La3ZnInS7 (lanthanum zinc indium sulfide) [P63, No. 173], thallium-for-zinc substitution; ML-HSE (remark: further charges may be stable); transition level above valence band (+1/0): 2.0 eV
potassium metatitanate [Cmcm, No. 63], chlorine-for-oxygen substitution; ML-HSE (remark: further charges may be stable); transition level above valence band (+1/0): 3.9 eV
hafnium trisulfide [P21/m, No. 11], fluorine-for-sulfur substitution; ML-r2SCAN+rVV10 with HSE06 band edges (remark: further charges may be stable); transition level above valence band (+1/0): 1.9 eV
SbAsO3 [P21/c, No. 14], mercury-for-antimony substitution; ML-HSE (remark: further charges may be stable); transition level above valence band (+1/0): 0.9 eV